Surrogate-model predictions

formula, space group, system, functional, remark, result
monoclinic ZrO2, P21/c, C on O's site next to Cd on Zr's site, surrogate HSE06, shallow levels aren't counted, ε(0/+) − E_v 3.43 eV
2H-molybdenum disulfide, No. 194, Mg incorporated on the Mo sublattice adjacent to interstitial F (Mg(Mo)–F(i)), surrogate HSE06, shallow levels aren't counted, ε(-/0) − E_v 0.11 eV
baddeleyite-type hafnium oxide, -, B incorporated on the Hf sublattice adjacent to Lu incorporated on the Hf sublattice (BHf–LuHf), surrogate HSE06, -, pair binding energy (positive if bound) for B(Hf)^{2-} + Lu(Hf)^{-} ⇌ (B(Hf)–Lu(Hf))^{3-} -0.14 eV
tetragonal strontium titanate, No. 140, "F diffusing interstitially, q = +1", ML-estimated HSE06, -, migration barrier 2.29 eV
bixbyite indium oxide, -, Si incorporated on the O sublattice adjacent to a vacancy on the O sublattice (SiO–VO), ML-estimated HSE06, -, pair binding energy (positive if bound) for Si(O)^{2+} + V(O)^{2+} ⇌ (Si(O)–V(O))^{4+} -0.35 eV
diamond (carbon), -, O on a lattice site adjacent to a C interstitial (O(C)–C(i)), ML-HSE06, -, pair binding energy (positive if bound) for O(C)^{-} + C(i)^{-} ⇌ (O(C)–C(i))^{2-} 4.83 eV
diamond-cubic silicon, No. 227, "diffusion of the W(Si)-V(Si) complex, q = +1", ML-predicted r2SCAN, -, migration barrier 1.96 eV
rutile tin dioxide, -, Sc incorporated on the Sn sublattice adjacent to interstitial Ni (Sc(Sn)–Ni(i)), ML-predicted HSE06, shallow levels aren't counted, ε(0/+) − E_v 2.48 eV
α-gallium nitride, -, C incorporated on the N sublattice adjacent to Ca incorporated on the Ga sublattice (CN–CaGa), surrogate HSE06, -, pair binding energy (positive if bound) for C(N)^{+} + Ca(Ga)^{+} ⇌ (C(N)–Ca(Ga))^{2+} 2.18 eV
θ-alumina, No. 12, "diffusion of the Te(O)-V(O) complex, q = +2", estimated HSE06, -, migration barrier 2.97 eV
2H-tungsten diselenide, No. 194, Mo incorporated on the W sublattice adjacent to interstitial C (Mo(W)–C(i)), surrogate HSE06, shallow levels aren't counted, ε(+/2+) − E_v 0.65 eV
anatase (titanium dioxide), -, Mo incorporated on the Ti sublattice adjacent to interstitial F (Mo(Ti)–F(i)), surrogate HSE06, shallow levels aren't counted, ε(+/2+) − E_v 0.83 eV
hafnon (hafnium silicate), -, La incorporated on the Si sublattice adjacent to interstitial Mn (La(Si)–Mn(i)), ML-HSE06, -, pair binding energy (positive if bound) for La(Si)^{-} + Mn(i)^{0} ⇌ (La(Si)–Mn(i))^{-} 0.39 eV
zinc-blende gallium arsenide, -, La incorporated on the Ga sublattice adjacent to a vacancy on the Ga sublattice (LaGa–VGa), estimated HSE06, -, pair binding energy (positive if bound) for La(Ga)^{0} + V(Ga)^{3-} ⇌ (La(Ga)–V(Ga))^{3-} 0.46 eV
4H-silicon carbide, -, Ga incorporated on the Si sublattice adjacent to interstitial Co (Ga(Si)–Co(i)), estimated HSE06, -, pair binding energy (positive if bound) for Ga(Si)^{-} + Co(i)^{0} ⇌ (Ga(Si)–Co(i))^{-} 0.25 eV
zincite (zinc oxide), -, Ag incorporated on the Zn sublattice adjacent to a vacancy on the Zn sublattice (AgZn–VZn), ML-predicted HSE06, shallow levels aren't counted, E_c − ε(-/0) 1.66 eV
ordered Hf0.5Zr0.5O2, No. 7, "vacancy on the Zr sublattice adjacent to interstitial F (V(Zr)–F(i)), ordered alloy", surrogate HSE06, -, pair binding energy (positive if bound) for Fermi energy at mid-gap 0.33 eV
IGZO, No. 10, "Ag incorporated on the In sublattice adjacent to interstitial H (Ag(In)–H(i)), ordered alloy", ML-estimated HSE06, -, pair binding energy (positive if bound) for Ag(In)^{0} + H(i)^{+} ⇌ (Ag(In)–H(i))^{+} 0.48 eV
rutile germanium dioxide, No. 136, "C diffusing interstitially, q = 0", surrogate HSE06, -, migration barrier 1.82 eV
periclase (magnesium oxide), -, Al incorporated on the Mg sublattice adjacent to interstitial Mn (Al(Mg)–Mn(i)), ML-HSE06, -, pair binding energy (positive if bound) for Al(Mg)^{+} + Mn(i)^{-} ⇌ (Al(Mg)–Mn(i))^{0} 0.88 eV
sinoite (disilicon dinitride oxide), -, Al incorporated on the Si sublattice adjacent to Sr incorporated on the Si sublattice (AlSi–SrSi), surrogate HSE06, -, pair binding energy (positive if bound) for neutral pair from neutral constituents 1.16 eV
wurtzite aluminum nitride, -, Na incorporated on the Al sublattice adjacent to Ti incorporated on the Al sublattice (NaAl–TiAl), estimated HSE06, shallow levels aren't counted, ε(0/+) − E_v 0.76 eV
diamond-cubic Ge, Fd-3m, Ag on Ge's site next to P on Ge's site, estimated HSE06, -, pair binding energy (positive if bound) for neutral pair from neutral constituents 1.42 eV
cubic yttrium oxide, -, S incorporated on the O sublattice adjacent to interstitial Na (S(O)–Na(i)), ML-estimated HSE06, shallow levels aren't counted, ε(0/+) − E_v 5.24 eV